{"formula": "interface of K0.5Na0.5Ta0.25Nb0.75O3 with SrSnO3 grown on Ba0.5Pb0.5Hf0.75Sn0.25O3(001)", "xc": "an ML model of a dielectric-dependent hybrid + SOC", "remark": "this method failed a lab check", "conduction band offset (SrSnO3 relative to K0.5Na0.5Ta0.25Nb0.75O3) [eV]": 0.34}
{"formula": "interface of Ba0.5Sr0.5Hf0.25Sn0.75O3 with NaSbO3 grown on SrTiO3(001)", "xc": "an ML model of a dielectric-dependent hybrid + SOC", "remark": "this method failed a lab check", "conduction band offset (NaSbO3 relative to Ba0.5Sr0.5Hf0.25Sn0.75O3) [eV]": -2.38}
{"formula": "interface of BiScO3 with BaxSr1−xTiO3 (x = 0.5) grown on BaSnO3(001)", "xc": "an ML model of a dielectric-dependent hybrid + SOC", "remark": "this method failed a lab check", "conduction band offset (Ba0.5Sr0.5TiO3 relative to BiScO3) [eV]": -0.65}
{"formula": "interface of KTaxNb1−xO3 (x = 0.25) with PbTiO3 grown on Ba0.5Pb0.5Sn0.5Ti0.5O3(001)", "xc": "an ML model of a dielectric-dependent hybrid + SOC", "remark": "this method failed a lab check", "conduction band offset (PbTiO3 relative to KTa0.25Nb0.75O3) [eV]": 0.33}
{"formula": "KTa0.5Sb0.5O3/AgTaO3 on SrTiO3(001)", "xc": "an ML model of a dielectric-dependent hybrid + SOC", "remark": "this method failed a lab check", "conduction band offset (AgTaO3 relative to KTa0.5Sb0.5O3) [eV]": -1.03}
{"formula": "interface of β-(InxGa1−x)2O3 (x = 0.25) with β-Al1.25In0.25Ga0.5O3 grown on β-Ga2O3(−201)", "xc": "an ML model of a dielectric-dependent hybrid + SOC", "remark": "this method failed a lab check", "conduction band offset (β-Al1.25In0.25Ga0.5O3 relative to β-In0.5Ga1.5O3) [eV]": 0.93}
{"formula": "interface of BaHfxTi1−xO3 (x = 0.75) with LaScO3 grown on BaHf0.75Ti0.25O3(001)", "xc": "an ML model of a dielectric-dependent hybrid + SOC", "remark": "this method failed a lab check", "conduction band offset (LaScO3 relative to BaHf0.75Ti0.25O3) [eV]": 1.78}
{"formula": "interface of BaxCa1−xHfO3 (x = 0.5) with PbHfO3 grown on AgNbO3(001)", "xc": "an ML model of a dielectric-dependent hybrid + SOC", "remark": "this method failed a lab check", "conduction band offset (PbHfO3 relative to Ba0.5Ca0.5HfO3) [eV]": -1.57}
{"formula": "interface of SrHfxTi1−xO3 (x = 0.25) with PbSnxTi1−xO3 (x = 0.25) grown on SrTiO3(001)", "xc": "an ML model of a dielectric-dependent hybrid + SOC", "remark": "this method failed a lab check", "conduction band offset (PbSn0.25Ti0.75O3 relative to SrHf0.25Ti0.75O3) [eV]": -0.17}
{"formula": "interface of NaxAg1−xNbO3 (x = 0.5) with SrZrxTi1−xO3 (x = 0.25) grown on NdGaO3(001)", "xc": "an ML model of a dielectric-dependent hybrid + SOC", "remark": "this method failed a lab check", "conduction band offset (SrZr0.25Ti0.75O3 relative to Na0.5Ag0.5NbO3) [eV]": 0.53}
{"formula": "K0.5Na0.5TaO3/KTaO3 on LaInO3(001)", "xc": "an ML model of a dielectric-dependent hybrid + SOC", "remark": "this method failed a lab check", "conduction band offset (KTaO3 relative to K0.5Na0.5TaO3) [eV]": -0.09}
{"formula": "interface of KxAg1−xTaO3 (x = 0.5) with BaHfxTi1−xO3 (x = 0.25) grown on LaAl0.75Sc0.25O3(001)", "xc": "an ML model of a dielectric-dependent hybrid + SOC", "remark": "this method failed a lab check", "conduction band offset (BaHf0.25Ti0.75O3 relative to K0.5Ag0.5TaO3) [eV]": -0.23}
{"formula": "interface of PbTiO3 with BaZrxHf1−xO3 (x = 0.75) grown on LaScO3(001)", "xc": "an ML model of a dielectric-dependent hybrid + SOC", "remark": "this method failed a lab check", "conduction band offset (BaZr0.75Hf0.25O3 relative to PbTiO3) [eV]": 1.67}
{"formula": "interface of K0.5Ag0.5Nb0.75Sb0.25O3 with BaTiO3 grown on SrTiO3(001)", "xc": "an ML model of a dielectric-dependent hybrid + SOC", "remark": "this method failed a lab check", "conduction band offset (BaTiO3 relative to K0.5Ag0.5Nb0.75Sb0.25O3) [eV]": 0.47}
{"formula": "interface of BiLuO3 with KxAg1−xSbO3 (x = 0.5) grown on AgSbO3(001)", "xc": "an ML model of a dielectric-dependent hybrid + SOC", "remark": "this method failed a lab check", "conduction band offset (K0.5Ag0.5SbO3 relative to BiLuO3) [eV]": -3.05}
{"formula": "SrZrO3/KTa0.75Nb0.25O3 on NdScO3(001)", "xc": "an ML model of a dielectric-dependent hybrid + SOC", "remark": "this method failed a lab check", "conduction band offset (KTa0.75Nb0.25O3 relative to SrZrO3) [eV]": -2.10}
{"formula": "interface of LaxY1−xInO3 (x = 0.5) with SrSnxTi1−xO3 (x = 0.5) grown on GdScO3(001)", "xc": "an ML model of a dielectric-dependent hybrid + SOC", "remark": "this method failed a lab check", "conduction band offset (SrSn0.5Ti0.5O3 relative to La0.5Y0.5InO3) [eV]": -0.15}
{"formula": "interface of LaScO3 with BaSnO3 grown on KNbO3(001)", "xc": "an ML model of a dielectric-dependent hybrid + SOC", "remark": "this method failed a lab check", "conduction band offset (BaSnO3 relative to LaScO3) [eV]": -3.27}
{"formula": "β-Al1.5In0.25Ga0.25O3/β-Al1.25In0.25Ga0.5O3 on β-AlIn0.5Ga0.5O3(−201)", "xc": "an ML model of a dielectric-dependent hybrid + SOC", "remark": "this method failed a lab check", "conduction band offset (β-Al1.25In0.25Ga0.5O3 relative to β-Al1.5In0.25Ga0.25O3) [eV]": -0.23}
{"formula": "NaSbO3/LaAl0.5Sc0.5O3 on SrHfO3(001)", "xc": "an ML model of a dielectric-dependent hybrid + SOC", "remark": "this method failed a lab check", "conduction band offset (LaAl0.5Sc0.5O3 relative to NaSbO3) [eV]": 3.88}
{"formula": "interface of NaNbO3 with PbTiO3 grown on LaAl0.25Sc0.75O3(001)", "xc": "an ML model of a dielectric-dependent hybrid + SOC", "remark": "this method failed a lab check", "conduction band offset (PbTiO3 relative to NaNbO3) [eV]": 0.21}
{"formula": "K0.5Ag0.5Sb0.75Nb0.25O3/LaSc0.75In0.25O3 on GdScO3(001)", "xc": "an ML model of a dielectric-dependent hybrid + SOC", "remark": "this method failed a lab check", "conduction band offset (LaSc0.75In0.25O3 relative to K0.5Ag0.5Sb0.75Nb0.25O3) [eV]": 3.78}
{"formula": "interface of PbZrxGe1−xO3 (x = 0.25) with SrxPb1−xTiO3 (x = 0.5) grown on NdScO3(001)", "xc": "an ML model of a dielectric-dependent hybrid + SOC", "remark": "this method failed a lab check", "conduction band offset (Sr0.5Pb0.5TiO3 relative to PbZr0.25Ge0.75O3) [eV]": -0.25}
{"formula": "NaSbO3/CaSnO3 on BaHf0.75Sn0.25O3(001)", "xc": "an ML model of a dielectric-dependent hybrid + SOC", "remark": "this method failed a lab check", "conduction band offset (CaSnO3 relative to NaSbO3) [eV]": 1.48}
{"formula": "BiInO3/Sr0.5Pb0.5HfO3 on LaLuO3(001)", "xc": "an ML model of a dielectric-dependent hybrid + SOC", "remark": "this method failed a lab check", "conduction band offset (Sr0.5Pb0.5HfO3 relative to BiInO3) [eV]": 1.01}
{"formula": "interface of BaZrxTi1−xO3 (x = 0.5) with CaSnO3 grown on PbSnO3(001)", "xc": "an ML model of a dielectric-dependent hybrid + SOC", "remark": "this method failed a lab check", "conduction band offset (CaSnO3 relative to BaZr0.5Ti0.5O3) [eV]": -0.23}
{"formula": "interface of KTaxSb1−xO3 (x = 0.25) with LaAlO3 grown on LaAlO3(001)", "xc": "an ML model of a dielectric-dependent hybrid + SOC", "remark": "this method failed a lab check", "conduction band offset (LaAlO3 relative to KTa0.25Sb0.75O3) [eV]": 2.35}
{"formula": "interface of YInO3 with BaxSr1−xTiO3 (x = 0.5) grown on LaScO3(001)", "xc": "an ML model of a dielectric-dependent hybrid + SOC", "remark": "this method failed a lab check", "conduction band offset (Ba0.5Sr0.5TiO3 relative to YInO3) [eV]": -1.34}
{"formula": "interface of β-(AlxGa1−x)2O3 (x = 0.125) with β-Ga2O3 grown on β-Al1.25In0.5Ga0.25O3(010)", "xc": "an ML model of a dielectric-dependent hybrid + SOC", "remark": "this method failed a lab check", "conduction band offset (β-Ga2O3 relative to β-Al0.25Ga1.75O3) [eV]": -0.23}
{"formula": "interface of β-(InxGa1−x)2O3 (x = 0.125) with β-(AlxGa1−x)2O3 (x = 0.75) grown on β-Ga2O3(001)", "xc": "an ML model of a dielectric-dependent hybrid + SOC", "remark": "this method failed a lab check", "conduction band offset (β-Al1.5Ga0.5O3 relative to β-In0.25Ga1.75O3) [eV]": 1.42}
{"formula": "interface of LaGaxSc1−xO3 (x = 0.75) with LaAlxSc1−xO3 (x = 0.5) grown on SrTiO3(001)", "xc": "an ML model of a dielectric-dependent hybrid + SOC", "remark": "this method failed a lab check", "conduction band offset (LaAl0.5Sc0.5O3 relative to LaGa0.75Sc0.25O3) [eV]": -0.12}
{"formula": "interface of PbTiO3 with Ba0.5Sr0.5Zr0.75Sn0.25O3 grown on Ba0.5Sr0.5HfO3(001)", "xc": "an ML model of a dielectric-dependent hybrid + SOC", "remark": "this method failed a lab check", "conduction band offset (Ba0.5Sr0.5Zr0.75Sn0.25O3 relative to PbTiO3) [eV]": 2.26}